Neural-network predictions for real and hypothetical materials (not simulated directly).

Cd2SnSiP4 [I-4], In on Cd's site | an ML model of the study of a defect (r²SCAN, against HSE06's band edges) (remark: further charges may be stable) | defect's formation energy in mid-gap, under the growth that favours it: 0.11 eV
Br in Ta at 600 K | ML-DFT (r2SCAN) | free energy of segregation to grain boundaries: -1.57 eV